Values estimated by a neural network for materials that may not exist (not calculations).

Crystal; Space group; System; Functional; Remark; Result
Ca5Ga6O14; Cmc21; N on O's site; ML-hybrid DFT (HSE06); further charges may be stable; transition level above valence band (0/-1) 2.55 eV
La2Tc3O9; P63/mcm; -; ML-HSE06, on the structure from r²SCAN+U; -; electronic permittivity 5.75
CaCuF4; I4/mcm, tetragonal; -; ML-PBEsol+U; -; electronic permittivity 2.52
monolayer GaSe on NiSi2(110); -; -; ML-r²SCAN+rVV10; -; unrelaxed work of separation 0.33 J/m²
BiSnTe; Imm2, orthorhombic; -; ML-hybrid DFT (HSE06); -; predicted band gap 0.00 eV
GeAs2; Pmc2_1, orthorhombic; (111) surface plane, from the bulk band edges; ML-DFT (r2SCAN); -; ionization potential 5.19 eV
Fe7B8; C222_1, orthorhombic; -; ML-DFT (r2SCAN); -; formation energy -0.23 eV per atom
RhCrF6; R-3; (10-11) surface, from the bulk band edges; ML-hybrid DFT (HSE06); -; ionization potential 8.41 eV
SrCaBr2F2; P4_2/mnm, tetragonal; -; ML-DFT (r2SCAN); -; bulk modulus 42.2 GPa
interface between ZrGa2 and AlGaAs2 (001); -; -; ML-DFT (r2SCAN); -; interface energy 0.69 J/m²
ZnCN3H6I3; Cc; -; ML-r²SCAN and r²SCAN+rVV10; -; electronic permittivity 3.30
Hf3Tl2O3F8; P4_1, tetragonal; -; ML-r²SCAN and r²SCAN+rVV10; -; electronic permittivity 3.50
film of CsCl-type HoHg (110) on tetragonal Ga2Te5 (101); -; -; ML-r²SCAN+rVV10; this method failed a lab check; work of separation 1.79 J/m²
Fm-3m KBr(100) on P4/nmm SrHCl(001); -; -; ML-r²SCAN+rVV10 with HSE06 band edges; -; valence offset (film less substrate) -0.39 eV
Y3Sc3MoP3S2; C2/m; -; ML-DFT (r2SCAN); -; formation energy -1.62 eV per atom
ScHf2Ir9; P4/mmm; -; ML-DFT (r2SCAN); -; bulk modulus 284 GPa